Estimated by a model fitted to DFT

ML-estimated HSE06 run on hexagonal La2O3 (P-3m1), complex of a Nb atom occupying a La lattice site and a Cd atom occupying a La lattice site finished: binding energy for Cd_{La}′′′ + Nb_{La}′ ⇌ (Cd_{La}–Nb_{La})′′′′ (energy cost of separating the pair) = 0.13 eV
ML-predicted HSE06 run on ZnGaInO4 (P2/m), complex of a Si atom occupying a Zn lattice site and a Na atom occupying a Zn lattice site, an ordered alloy finished: binding energy for p-type limit, E_F = E_v (energy cost of separating the pair) = 0.36 eV
estimated HSE06 run on wurtzite AlN (P63mc), complex of a Cr interstitial defect and a Si atom occupying an Al lattice site finished: binding energy for Si_{Al}^• + Cr_{i}^•• ⇌ (Si_{Al}–Cr_{i})^••• (energy cost of separating the pair) = -1.18 eV
surrogate HSE06 run on wurtzite BeO, complex of a Si atom occupying an O lattice site and a Li atom occupying a Be lattice site finished: binding energy for neutral defects (energy cost of separating the pair) = 3.81 eV
ML-predicted HSE06 run on 4H-SiC (P63mc), complex of a Re atom occupying a Si lattice site and a Mg atom occupying a Si lattice site finished: binding energy for Mg_{Si}′′ + Re_{Si}^• ⇌ (Mg_{Si}–Re_{Si})′ (energy cost of separating the pair) = 1.33 eV
estimated HSE06 run on cubic Sc2O3 (Ia-3), Ca on Sc's site next to interstitial H finished: binding energy for Ca_{Sc}′ + H_{i}^• ⇌ (Ca_{Sc}–H_{i})^× (energy cost of separating the pair) = 0.44 eV
estimated HSE06 run on monoclinic HfO2 (P21/c), N on O's site next to a vacancy of O finished: binding energy for Fermi level at the host's own trapped hole's level (energy cost of separating the pair) = -1.52 eV
ML-predicted HSE06 run on wurtzite GaN, complex of a P atom occupying a Ga lattice site and a C atom occupying a N lattice site finished: binding energy for E_F = E_v + E_g/2 (energy cost of separating the pair) = 1.74 eV
estimated HSE06 run on c-Si, complex of a Cr interstitial defect and a substitutional Pd atom finished: binding energy for neutral defects (energy cost of separating the pair) = 1.64 eV
ML-HSE06 run on monoclinic Ga2O3, complex of an O interstitial and a Li interstitial defect finished: binding energy for neutral defects (energy cost of separating the pair) = 1.56 eV
ML-HSE06 run on wurtzite ZnO (P63mc), complex of a Zn interstitial and a Zr atom occupying a Zn lattice site finished: binding energy for neutral defects (energy cost of separating the pair) = -0.63 eV
surrogate HSE06 run on monoclinic ZrO2 (P21/c), complex of a F interstitial defect and an In atom occupying a Zr lattice site finished: binding energy for In_{Zr}^× + F_{i}^× ⇌ (In_{Zr}–F_{i})^× (energy cost of separating the pair) = 1.46 eV
estimated HSE06 run on beta-Si3N4 (P63/m), Se on N's site next to Zn on Si's site finished: binding energy for neutral defects (energy cost of separating the pair) = 5.7 eV
ML-HSE06 run on 2H-WS2 (P63/mmc), complex of a Na interstitial defect and a S-on-W antisite finished: binding energy for S_{W}^× + Na_{i}^• ⇌ (S_{W}–Na_{i})^• (energy cost of separating the pair) = 0.21 eV
ML-predicted HSE06 run on zinc-blende GaSb, complex of a Te atom occupying a Sb lattice site and a Sr atom occupying a Ga lattice site finished: binding energy for Sr_{Ga}′ + Te_{Sb}^• ⇌ (Sr_{Ga}–Te_{Sb})^× (energy cost of separating the pair) = 0.55 eV
ML-estimated HSE06 run on BN (F-43m), complex of a Ge atom occupying a B lattice site and a Cu atom occupying a B lattice site finished: binding energy for neutral defects (energy cost of separating the pair) = 5.32 eV